# Neural-network predictions for known or invented materials

ML-r2SCAN, quasi-harmonic to first order run on Ta3Te4 [C2/m] finished: mean linear thermal expansion at 300 K by r2SCAN = 10.8 10⁻⁶/K
ML-r2SCAN, quasi-harmonic to first order run on Ba3Zn3Ga2 [Cmcm] finished: mean linear thermal expansion at 300 K by r2SCAN = 21.0 10⁻⁶/K